These calculated values have been blurred a little, so none is exact

N₂OSi₂ in Cmc2₁, #36, antisite N on the O sublattice
functional: approximate HSE
donor ionization energy (+1/0): 6.13 eV

rutile GeO₂, interstitial H atom neighboring As incorporated on the Ge sublattice
functional: approximate HSE
E_c − ε(+2/0): 1.08 eV

MgO in Fm-3m, B on Mg's site next to a vacancy of O
functional: approximate HSE
remark: B_Mg–v_O can rearrange into a lower defect
E_c − ε(0/-1): 0.42 eV

OZn, Sn incorporated on the Zn sublattice neighboring Sn incorporated on the Zn sublattice
functional: approximate HSE
remark: at or just beyond a band edge in HSE06
E_c − ε(+2/0): -0.4 eV

HfO2 in Pca21, Al on Hf's site next to Mg on Hf's site
functional: approximate HSE
remark: the host may rearrange around Al_Hf–Mg_Hf(-1)
E_c − ε(-1/-3): 4.83 eV

GaInO₄Zn in P2/m, #10, antisite Zn on the Ga sublattice neighboring N incorporated on the O sublattice, atomically ordered alloy
functional: approximate HSE
E_c − ε(-1/-2): 0.27 eV

zinc-blende CdTe in F-43m, Ag on Cd's site next to P on Te's site
functional: approximate HSE
remark: the host may rearrange around Ag_Cd–P_Te(0)
E_c − ε(0/-1): 0.34 eV